Predictions of a model fitted to DFT for real and hypothetical materials (not calculations):

Y0.5Bi0.5InO3–BaSnO3 heterointerface, coherently strained to (001)-oriented LaAl0.25Sc0.75O3; an ML model of a dielectric-dependent hybrid with spin–orbit coupling (remark: this method failed a lab check); ΔEv (first layer relative to the second layer) 1.54 eV
Nb6GeSb (Pm-3), (110) surface; ML-r²SCAN; γ_surf 2.09 J/m²
amorphous Hf54La38Al8 oxide; ML-r²SCAN+rVV10 (remark: a learned potential made the glass); ρ 7.70 g/cc
double-layer Pb5Se2I6; ML-r²SCAN+rVV10 (remark: this method failed a lab check); work of adhesion 0.219 J/m²
crystalline NbN on amorphous Al2O3; ML-r²SCAN (remark: a learned potential made the glass); rigid work of separation 1.59 J/m²
KTaO3–LaAl0.25Sc0.75O3 heterointerface, coherently strained to (001)-oriented SrTiO3; an ML model of a dielectric-dependent hybrid with spin–orbit coupling (remark: this method failed a lab check); ΔEv (first layer relative to the second layer) -0.28 eV
amorphous Si23.6Sc11.6O64.7; ML-r²SCAN (remark: a learned potential made the glass); ΔEf -3.13 eV/atom
monoclinic GaLa3O6 (P21/m), (100)-oriented surface; ML-r²SCAN+rVV10; IP 4.92 eV